A fitted model's guesses for real and hypothetical materials.

| compound | symmetry | method | result |
|---|---|---|---|
| SrMgSe2 | Pmc21, no. 26 | ML-r2SCAN+rVV10 shifted to the HSE06 gap | n (E ∥ c, λ = 589 nm) 2.32 |
| Cs6SrAl4AuF23 | P-1, no. 2 | ML-DFT-r2SCAN | E-modulus 32.7 GPa |